Predictions of a model fitted to DFT.

We ran ML-r2SCAN+rVV10 on a (100)-oriented Y₂SiTe₄ surface [C2/m, monoclinic] and found that its E_vac − E_VBM is 5.16 eV.
When a (010)-oriented AgNiFeSnS₄ surface [Pc, monoclinic] is calculated with ML-r²SCAN, the E_vac − E_VBM is 5.44 eV.
We ran ML-r²SCAN on a (111̄)-oriented zirconia surface [P2₁/c, monoclinic] and found that its E_vac − E_VBM is 6.84 eV.
We ran ML-r2SCAN+rVV10 on the (001) surface plane of SbO(AsO₄) [Pnma, orthorhombic] and found that its E_vac − E_VBM is 8.35 eV.
We ran ML-r²SCAN on a (101̄)-oriented La₂Cu₃PdO₇ surface [P2/m, monoclinic] and found that its E_vac − E_VBM is 4.66 eV.
When a (010)-oriented C₁₄H₁₀N₄O₃ surface [P1̄, triclinic] is calculated with ML-r²SCAN, the E_vac − E_VBM is 5.50 eV.
We ran ML-r2SCAN+rVV10 on a (010)-oriented zirconyl oxalate surface [Cccm, orthorhombic] and found that its E_vac − E_VBM is 7.67 eV.
When the (110) surface of KTl(SH)2 [I4/m] is calculated with ML-r2SCAN+rVV10, the E_vac − E_VBM is 4.76 eV.
We ran ML-r2SCAN+rVV10 on a (101̄)-oriented Sr₃BrI₅ surface [C2/m, monoclinic] and found that its E_vac − E_VBM is 6.54 eV.
We ran ML-r²SCAN on a (101̄0)-oriented cesium magnesium bromide surface [P6₃/mmc, hexagonal] and found that its E_vac − E_VBM is 6.05 eV.
When the (111) surface of Ra2ThO4 [Pbam] is calculated with ML-r²SCAN, the E_vac − E_VBM is 3.59 eV.
We ran ML-r2SCAN+rVV10 on a (111)-oriented NaSbO₂(OH)₂ surface [C2/c, monoclinic] and found that its E_vac − E_VBM is 6.42 eV.
When a (11̄2)-oriented Ba₄LuYGa₂O₁₀ surface [P1̄, triclinic] is calculated with ML-r²SCAN, the E_vac − E_VBM is 4.60 eV.
When a (21̄1)-oriented Zn₃PbF₈ surface [P1̄, triclinic] is calculated with ML-r²SCAN, the E_vac − E_VBM is 7.75 eV.
When the (11-20) surface of Sr3GeN3 [R-3] is calculated with ML-r²SCAN, the E_vac − E_VBM is 2.31 eV.
When a (101̄)-oriented Ta₁₂WO₃₃ surface [C2, monoclinic] is calculated with ML-r²SCAN, the E_vac − E_VBM is 6.31 eV.